# A fitted model's guesses for materials that may not exist (not simulated directly)

Formula; Symmetry; Case; Method; Vacuum work function [eV]
ZrPd6Au; P-3m1; (11-21) surface; ML-r²SCAN; 4.78